Neural-network predictions for possibly hypothetical materials (not calculations)

We ran ML-DFT (r2SCAN) on a-SiO2/(Mo,Gd)Ox/a-HfO2 (interlayer with Mo:Gd = 50:50 and 10.9×10¹⁴ cations cm⁻²) (remark: a learned potential made the glass; this method failed a lab check; the HfO2 is largely crystalline) and found that its Vth shift is -0.274 V.